# Estimates from a network trained on simulations for real and hypothetical materials

When RaGa2SiS6 [P1] is calculated with ML-HSE06+D3, the estimated Eg is 4.0 eV.
When Sb2O3 [C2] is calculated with ML-HSE06 hybrid DFT, the estimated Eg is 3.5 eV.
When K2HgTe2 [Ibam] is calculated with ML-HSE06 hybrid DFT, the estimated Eg is 1.9 eV.
We ran ML-HSE06 hybrid DFT on Y2CoGaO6 [P21/c] and found that its estimated Eg is 4.0 eV.
When Na3MgZr2B39C3 [Ima2] is calculated with ML-HSE06 hybrid DFT, the estimated Eg is 1.5 eV.
We ran ML-HSE06 hybrid DFT on MnV3Te8 [R-3m] and found that its estimated Eg is 0.0 eV.
We ran ML-HSE06 hybrid DFT on Rb3LuNb2O8 [P-3m1] and found that its estimated Eg is 5.9 eV.
We ran ML-HSE06 hybrid DFT on Rb4Pa3NpSb8 [R-3m] and found that its estimated Eg is 0.7 eV.
We ran ML-HSE06 hybrid DFT on NaLiBeO2 [P212121] and found that its estimated Eg is 6.1 eV.
When Ba3TeO6 [Pmmm] is calculated with ML-HSE06 hybrid DFT, the estimated Eg is 4.9 eV.
When GeLaBiCuO5 [P4mm] is calculated with ML-HSE06 hybrid DFT, the estimated Eg is 0.1 eV.
We ran ML-HSE06 hybrid DFT on Ga3B5O12 [P1] and found that its estimated Eg is 6.3 eV.
When GeSi8C9 [P3m1] is calculated with ML-DD-r2SCANH with spin-orbit coupling, the estimated Eg is 3.0 eV.
We ran ML-QSGW on HoSb3O9 [Cmcm] (remark: 4f levels left out) and found that its estimated Eg is 5.5 eV.
We ran ML-HSE06+D3 on Zr2TiSe2 [I4/mmm] and found that its estimated Eg is 0.0 eV.
We ran ML-HSE06 hybrid DFT on AlRh2S4 [C2/m] and found that its estimated Eg is 0.1 eV.